## Mo2O7Zn (P21, no. 4), nitrogen substitutional on oxygen (N_O)
ML-r2SCAN with HSE06 band edges results
remark: further charges may be stable
trap level E_t − E_v (+1/0): 1.29 eV